Estimated by a model fitted to DFT

Compound; Theory; Remark; Interfacial work of separation [J m-2]
yttrium(0001) deposited on FeB-type titanium monoboride (101); ML-predicted r2SCAN+rVV10; this method has passed no lab check, and failed one on pairs that react; 3.28
P21/m Bi2In4S9(001) on Cmm2 V2MoO8(010); ML-predicted r2SCAN+rVV10; -; 0.94
ZrIr3(100) [Pm-3m] covered by CuAl(10-1) [C2/m]; ML-predicted r2SCAN+rVV10; -; 5.45
germanium selenide (100) [Pnma] covered by rhodium(110) [Fm-3m]; ML-predicted r2SCAN+rVV10; this method failed a lab check: work of separation; 3.01
sodium(110) [Im-3m] covered by Mo2GaC(10-12) [P63/mmc]; ML-predicted r2SCAN+rVV10; -; 1.34
AlInP2(100) [P-4m2] [zincblende (110)] covered by iron monoboride (001) [Pnma]; ML-predicted r2SCAN+rVV10; this method failed a lab check: work of separation; 1.88
barium disilicate (100) [Pnma] covered by Cu3Al(100) [Pmmn]; ML-predicted r2SCAN+rVV10; this method failed a lab check: work of separation; 0.42
P42/mnm TaO2(100) on C2/m NbAs2(10-1); ML-predicted r2SCAN+rVV10; -; 0.73
gallium oxide (100) [C2/m] covered by KSmS2(10-14) [R-3m]; ML-predicted r2SCAN+rVV10; -; 0.52
magnesium oxide (100) [Fm-3m] covered by PdGa(110) [P213]; ML-predicted r2SCAN+rVV10; this method failed a lab check: work of separation; 0.64
beryllium selenide (110) [F-43m] covered by zirconium disilicide (001) [Cmcm]; ML-predicted r2SCAN+rVV10; this method failed a lab check: work of separation; 0.62
Nb(110) on SrF2(110) (fluorite structure); ML-predicted r2SCAN+rVV10; this method failed a lab check: a work of adhesion's change between two substrates; 0.67
silver(001) deposited on FeB-type titanium monosilicide (110); ML-predicted r2SCAN+rVV10; this method has passed no lab check, and failed one on pairs that react; 2
indium monotelluride (100) [Fm-3m] covered by zirconium(10-10) [P63/mmc]; ML-predicted r2SCAN+rVV10; -; 2.42
lithium antimonide (111) [Fm-3m] covered by PtIn2(111) [Fm-3m]; ML-predicted r2SCAN+rVV10; this method failed a lab check: work of separation; 1.34
P63/mmc Nb2GaC(0001) on P63/mmc Be(0001); ML-predicted r2SCAN+rVV10; -; 4.58
tin monoxide (001) [P4/nmm] covered by calcium fluoride (110) [Fm-3m]; ML-predicted r2SCAN+rVV10; -; 0.29
rubidium fluoride (100) [Fm-3m] covered by indium germanate (110) [C2/m]; ML-predicted r2SCAN+rVV10; -; 0.65
ThRh3(111) [Pm-3m] covered by Nb3Pt(110) [Pm-3n]; ML-predicted r2SCAN+rVV10; -; 4.41
scandium(0001) deposited on anti-CdI2-type diniobium carbide (01−11); ML-predicted r2SCAN+rVV10; this method has passed no lab check, and failed one on pairs that react; 3.49
Rb2PtS2(011) [Immm] covered by ThNi2(0001) [P6/mmm]; ML-predicted r2SCAN+rVV10; this method failed a lab check: work of separation; 1.2
Zr3AlN(001) [Cmcm] covered by YPd3(110) [Pm-3m]; ML-predicted r2SCAN+rVV10; -; 3.87
magnesium(0001) [P63/mmc] covered by rhenium(10-11) [P63/mmc]; ML-predicted r2SCAN+rVV10; -; 3.1
magnesium(10-10) [P63/mmc] covered by zirconium dodecaboride (111) [Fm-3m]; ML-predicted r2SCAN+rVV10; -; 3.95